Surrogate-model predictions

Crystal & Theory & Remark & Result \\
\hline
P4/nmm InBi(001) on Pnma PtSi(100) & surrogate r2SCAN+rVV10 & - & work of interfacial separation 1.46 J/m2 \\
YAg(111) [Pm-3m] on top of ZnSiO$_3$(100) [C2/c] & surrogate r2SCAN+rVV10 & this method failed a lab check: work of separation & work of interfacial separation 3.23 J/m2 \\
Nb$_3$Au(111) [Pm-3n] on top of Mg(0001) [P6$_3$/mmc] & surrogate r2SCAN+rVV10 & - & work of interfacial separation 2.23 J/m2 \\
Ca(001) on MgO(001) (rock salt structure) & surrogate r2SCAN+rVV10 & this method failed a lab check: a work of adhesion's change between two substrates & work of separation (WoS) 0.3 J/m2 \\
C2/m Pt3Si(10-1) on P-4m2 CdZnTe2(100) [zincblende (110)] & surrogate r2SCAN+rVV10 & this method failed a lab check: work of separation & work of interfacial separation 1.26 J/m2 \\
Rh(001) on top of SrMoO$_3$(110) & surrogate r2SCAN+rVV10 & this method has passed no lab check, and failed one on pairs that react & work of separation (WoS) 2.59 J/m2 \\
Nb$_5$Te$_4$(100) [I4/m] on top of YB$_{12}$(110) [Fm-3m] & surrogate r2SCAN+rVV10 & - & work of interfacial separation 1.08 J/m2 \\
Ag(100) [Fm-3m] on top of ScTe(10-11) [P6$_3$/mmc] & surrogate r2SCAN+rVV10 & - & work of interfacial separation 1.65 J/m2 \\
P4/mmm FeNi(101) on P-4m2 CdZnTe2(100) [zincblende (110)] & surrogate r2SCAN+rVV10 & this method failed a lab check: work of separation & work of interfacial separation 1.47 J/m2 \\
Zn(0001) [P6$_3$/mmc] on top of Co(10-11) [P6$_3$/mmc] & surrogate r2SCAN+rVV10 & - & work of interfacial separation 3.45 J/m2 \\
SrSe(100) [Fm-3m] on top of CsCuO(100) [Cmcm] & surrogate r2SCAN+rVV10 & - & work of interfacial separation 0.56 J/m2 \\
Bi(0001) [R-3m] on top of PbBr$_2$(001) [Pnma] & surrogate r2SCAN+rVV10 & this method failed a lab check: work of separation & work of interfacial separation 0.33 J/m2 \\
Cu(001) on top of Ta$_2$Si(101) & surrogate r2SCAN+rVV10 & this method has passed no lab check, and failed one on pairs that react & work of separation (WoS) 3.74 J/m2 \\
FeNi(100) [P4/mmm] on top of MoSi$_2$(001) [I4/mmm] & surrogate r2SCAN+rVV10 & - & work of interfacial separation 3.93 J/m2 \\
CuBr(110) [F-43m] on top of MgSe(100) [Fm-3m] & surrogate r2SCAN+rVV10 & - & work of interfacial separation 0.43 J/m2 \\
Fm-3m Co2MnGe(110) on Pm-3m ScAl3(111) & surrogate r2SCAN+rVV10 & - & work of interfacial separation 3.47 J/m2 \\